Neural-network predictions for known or invented materials (not simulated directly).

A (1 1 2̄) slab of monoclinic Ir2 O12 Y5 (space group #12) was studied in an ML model of the study of adsorption in HSE06 (starting from r2SCAN's structures), where its HSE06 adsorption energy of OH equals 0.32 eV.

A (0 0 1) slab of monoclinic Au1 Te5 Y6 (space group #12) was studied in ML-RPBE, where its energy of hydrogen adsorption with the revised Perdew–Burke–Ernzerhof (RPBE) functional equals -0.59 eV.

The (311) surface of Cu5ZnO8 (space group F-43m) was studied in ML-RPBE, where its OH adsorption energy (RPBE) equals 0.94 eV.

Within an ML model of the study of adsorption in HSE06 (starting from r2SCAN's structures), the (100) surface of CaCuO3 (space group Pm-3m) is found to have an adsorption energy E_ads of O at the HSE06 level of 2.75 eV.

A (2 1 0) slab of orthorhombic La2 Pd1 Te3 (space group #62) was studied in ML-RPBE, where its energy of nitrogen adsorption with the revised Perdew–Burke–Ernzerhof (RPBE) functional equals 1.12 eV.

Within an ML model of the study of adsorption in HSE06+D4 (starting from r2SCAN's structures), a (0 1 1) slab of orthorhombic Ag1 Cu1 (space group #62) is found to have a CO adsorption energy (HSE06+D4) of -0.71 eV.

Within ML-RPBE, the (331) surface of Ta2WOs (space group Fm-3m) is found to have an OH adsorption energy (RPBE) of -1.48 eV.

Within an ML model of the study of adsorption in HSE06 (starting from r2SCAN's structures), a (112̄0) slab of trigonal Cs2 Hg1 (space group #164) is found to have a HSE06 adsorption energy of CO of -0.21 eV.

The (0001) surface of MgAl3Ir6Br3 (space group P3) was studied in ML-RPBE, where its energy of sulfur adsorption with the revised Perdew–Burke–Ernzerhof (RPBE) functional equals 0.70 eV.

Within ML-RPBE, a (0001) slab of trigonal Cr1 Fe2 (space group #164) is found to have an energy of hydrogen adsorption with the revised Perdew–Burke–Ernzerhof (RPBE) functional of -0.48 eV.

Within an ML model of the study of adsorption in HSE06+D4 (starting from r2SCAN's structures), the (100) surface of In2AlSb3 (space group I-4m2) is found to have an energy change on hydrogen adsorption using the HSE06 hybrid functional with Grimme's D4 dispersion of 0.53 eV.

Within an ML model of the study of adsorption in HSE06 (starting from r2SCAN's structures), a (1 1 1̄) slab of monoclinic Ni1 Pt1 Si2 (space group #11) is found to have a HSE06 adsorption energy of OH of -1.14 eV.

A (1 3 1) slab of monoclinic Ag1 Au1 Sb4 (space group #10) was studied in ML-RPBE, where its CO adsorption energy (RPBE) equals -0.05 eV.

Within ML-RPBE, a (0 0 1) slab of monoclinic C7 In1 N4 Tb16 (space group #11) is found to have an energy of hydrogen adsorption with the revised Perdew–Burke–Ernzerhof (RPBE) functional of -1.01 eV.

A (1 1 7) slab of orthorhombic Bi1 Co1 Sc2 (space group #69) was studied in ML-RPBE, where its OH adsorption energy (RPBE) equals -1.79 eV.

A (0 1 0) slab of monoclinic C3 Hf5 Ta1 (space group #12) was studied in an ML model of the study of adsorption in HSE06+D4 (starting from r2SCAN's structures), where its energy change on hydrogen adsorption using the HSE06 hybrid functional with Grimme's D4 dispersion equals -1.40 eV.

A (1 0 1̄) slab of monoclinic Ag2 Ge1 Mo2 S3 (space group #6) was studied in ML-RPBE, where its energy of oxygen adsorption with the revised Perdew–Burke–Ernzerhof (RPBE) functional equals 0.56 eV.

Within ML-RPBE, a (0 0 1) slab of orthorhombic Al1 Si3 Ti2 (space group #38) is found to have an energy of hydrogen adsorption with the revised Perdew–Burke–Ernzerhof (RPBE) functional of 0.29 eV.

A (2 1 0) slab of orthorhombic Cu1 Ge1 Ta1 (space group #62) was studied in ML-RPBE, where its OH adsorption energy (RPBE) equals -0.91 eV.

A (1 0 3) slab of tetragonal Ca1 Ni2 Sn2 (space group #139) was studied in ML-r²SCAN, where its meta-GGA (r2SCAN) adsorption energy for *H equals -0.17 eV.

A (101̄1) slab of hexagonal B6 Nb1 Sc1 Ti1 (space group #183) was studied in an ML model of the study of adsorption in HSE06+D4 (starting from r2SCAN's structures), where its energy change on oxygen adsorption using the HSE06 hybrid functional with Grimme's D4 dispersion equals -2.38 eV.

Within ML-RPBE, a (112̄0) slab of trigonal Cr1 O8 Re2 (space group #164) is found to have an energy of carbon adsorption with the revised Perdew–Burke–Ernzerhof (RPBE) functional of 3.98 eV.

A (1 1 1) slab of cubic B6 Co21 Cr2 (space group #225) was studied in ML-RPBE, where its energy of oxygen adsorption with the revised Perdew–Burke–Ernzerhof (RPBE) functional equals -0.57 eV.

Within ML-RPBE, a (0 0 1) slab of tetragonal Ag3 Pb1 Te4 (space group #121) is found to have an energy of nitrogen adsorption with the revised Perdew–Burke–Ernzerhof (RPBE) functional of 2.02 eV.

Within ML-RPBE, a (0001) slab of hexagonal Al2 Ba12 Co1 Ir3 Sr4 (space group #182) is found to have a CO adsorption energy (RPBE) of -1.33 eV.

A (0 0 1) slab of monoclinic Co1 O4 Rh2 (space group #12) was studied in an ML model of the study of adsorption in HSE06+D4 (starting from r2SCAN's structures), where its energy change on fluorine adsorption using the HSE06 hybrid functional with Grimme's D4 dispersion equals 0.06 eV.

A (1 1 0) slab of cubic Cu1 Mg1 N1 (space group #216) was studied in an ML model of the study of adsorption in HSE06 (starting from r2SCAN+rVV10's structures), where its adsorption energy E_ads of S at the HSE06 level equals -1.30 eV.

Within ML-RPBE, a (112̄1) slab of hexagonal Al3 Pd1 Si2 Y3 (space group #189) is found to have a COOH adsorption energy (RPBE) of -1.65 eV.

The (001) surface of SrGe (space group Pnma) was studied in ML-RPBE, where its energy of nitrogen adsorption with the revised Perdew–Burke–Ernzerhof (RPBE) functional equals 0.24 eV.

Within ML-RPBE, a (1 0 3) slab of orthorhombic C2 Hf1 La2 (space group #71) is found to have an energy of hydrogen adsorption with the revised Perdew–Burke–Ernzerhof (RPBE) functional of -0.78 eV.

Within ML-r²SCAN, a (1 1 5) slab of tetragonal Pd15 Sb4 Ta1 (space group #123) is found to have a meta-GGA (r2SCAN) adsorption energy for *O of -0.84 eV.

A (0001) slab of trigonal Ni2 Si5 (space group #164) was studied in ML-r²SCAN, where its CO adsorption energy (r2SCAN) equals -0.43 eV.